# Learned estimates of DFT results for known or invented materials (not calculations)

When La2Pd3Ga5 (Pmmm) is calculated with ML-r²SCAN, the root-mean-square Fermi velocity is 3.9 ×10⁵ m/s.
When K₂Pd₆B₃ (No. 147) is calculated with ML-r²SCAN, the root-mean-square Fermi velocity is 4.2 ×10⁵ m/s.
When Rh₂ReSn (No. 225) is calculated with ML-r²SCAN, the root-mean-square Fermi velocity is 3.6 ×10⁵ m/s.
When AlRuRhAs₂ (No. 119) is calculated with ML-r²SCAN, the root-mean-square Fermi velocity is 5.1 ×10⁵ m/s.
When Y₂AlAg₂ (No. 127) is calculated with ML-r²SCAN, the root-mean-square Fermi velocity is 4.2 ×10⁵ m/s.
We ran ML-r²SCAN on Ca₃TaAl₇Ga₂ (No. 12) and found that its root-mean-square Fermi velocity is 4.5 ×10⁵ m/s.
When SrCa₂Zn₃Pt₆ (No. 166) is calculated with ML-r²SCAN, the root-mean-square Fermi velocity is 5.4 ×10⁵ m/s.
We ran ML-r²SCAN on ScCu₂Zn₄ (No. 139) and found that its root-mean-square Fermi velocity is 6.7 ×10⁵ m/s.